Machine-learning estimates, not calculations

Task: estimate the ML-estimated HSE06 result for a nearest-neighbor pair of an oxygen atom at an interstitial site and zinc substituting for gallium in monoclinic Ga2O3.
Answer: binding energy evaluated at the host's own trapped hole's level 0.43 eV

Q: What does ML-predicted HSE06 give for the 1NN complex of interstitial Li with a single Fe atom replacing Al in wurtzite AlN (space group P63mc)?
A: The binding energy of the pair in charge state +1 is 0.14 eV.

Task: estimate the ML-estimated HSE06 result for the first-neighbour pair formed by the S monovacancy and a single Nb atom replacing Mo in bulk 2H-MoS2.
Answer: binding energy for Nb_Mo(-1) + v_S(0) → Nb_Mo–v_S(-1) 0.06 eV

Q: What does ML-estimated HSE06 give for the Pt_Si substitutional defect and Na substituting for Ge side by side in SiGe, ordered as zinc blende (the real alloy is random)?
A: The binding energy (positive if they attract) (Na_Ge(0) + Pt_Si(0) → Na_Ge–Pt_Si(0)) is 1.59 eV.